Approximate values: calculated results with some random noise added.

The predicted energy of an interstitial in GaAs away from the interface, relative to the main interface site for the fluorine interstitial defect at the interface formed by GaAs on the (110) face of germanium (1.46 x 10^14 cm^-2), using approximate hybrid DFT (HSE06), is 0.12 eV.
For interstitial Na at the Ge/Si(110) interface (1.59 x 10^14 cm^-2), the ΔE (interface interstitial minus main interface site) at the approximate hybrid DFT (HSE06) level of theory is 0.0 eV.
The approximate DFT (r2SCAN) functional places the energy of an interstitial in Al₀.₂₅Ga₀.₇₅As away from the interface, relative to the main interface site for the Al₀.₂₅Ga₀.₇₅As/GaAs(001) heterojunction with an interfacial Cl interstitial (1.56 x 10^14 cm^-2) at about 0.1 eV.
For reference, the approximate hybrid DFT (HSE06) relative energy E_rel on an interior Ge lattice site (main interface site taken as zero) for Se_Ge or Se_Si at the Ge/Si(001) interface (1.69 x 10^14 cm^-2) is 0.1 eV.
Based on approximate DFT (r2SCAN), the energy at the P site in the sixth atomic layer of InP relative to the main interface site for Se in place of As or P at the interface of In0.5Al0.5As on InP(001) (1.43×10¹⁴ per cm²) is estimated at about -0.02 eV.
Applied to boron incorporated on aluminum, gallium or indium sites at the interface between In₀.₅Al₀.₅As and the In₀.₅Ga₀.₅As(001) substrate (1.44 x 10^14 cm^-2), approximate DFT (r2SCAN) gives the impurity energy on the In sublattice in the fourth atomic plane of In₀.₅Ga₀.₅As, referenced to the principal interfacial site as about 0.09 eV.
The approximate DFT (r2SCAN) value of the energy on the As site in the eighth atomic layer of GaAs relative to the main interface site for the In₀.₂₅Ga₀.₇₅As/GaAs(001) heterostructure with an interfacial As atom replaced by P (1.56 x 10^14 cm^-2) is 0.05 eV.
The approximate DFT (r2SCAN) result for the substitutional impurity energy on the arsenic site in the bulk region of GaAs, referenced to the principal interface site of the AlAs/GaAs(001) heterostructure with an interfacial As atom replaced by Te (1.56 x 10^14 cm^-2) is about 0.0 eV.
The table lists the approximate DFT (r2SCAN) energy difference ΔE (Ga site in the 2nd GaAs atomic plane minus main interfacial site) for Zn in place of Al or Ga at the interface of AlAs on GaAs(001) (1.56×10¹⁴ per cm²) as 0.0 eV.
Here the substitutional impurity energy on the germanium site in the bulk region of Si₀.₇₅Ge₀.₂₅, referenced to the principal interface site for Sb_Ge or Sb_Si at the Si₀.₇₅Ge₀.₂₅/Si(001) interface (1.69 x 10^14 cm^-2) (remark: the alloy is an ordered stand-in) is given by approximate DFT (r2SCAN) as 0.0 eV.
The approximate DFT (r2SCAN) prediction for the substitutional impurity energy on the arsenic site in the bulk region of Al₀.₅Ga₀.₅As, referenced to the principal interface site of the Al₀.₅Ga₀.₅As/GaAs(001) heterostructure with an interfacial As atom replaced by Sb (1.56 x 10^14 cm^-2) is about 0.16 eV.
For the ΔE (interface interstitial minus main interface site) of Li as an interstitial at the interface of Si0.5Ge0.5 on Si(001) (1.69×10¹⁴ per cm²) (remark: the alloy is an ordered stand-in), approximate DFT (r2SCAN) yields -0.03 eV.
In approximate hybrid DFT (HSE06), the ΔE (interface interstitial minus main interface site) associated with the In₀.₂₅Ga₀.₇₅N/GaN(0001) heterojunction with an interfacial Cl interstitial (2.85 x 10^14 cm^-2) is 0.00 eV.
